# Learned estimates of DFT results for known or invented materials (not calculations)

When PdAuBi (space group Cmcm) is calculated with ML-r²SCAN, the density is 13.8 g/cm³.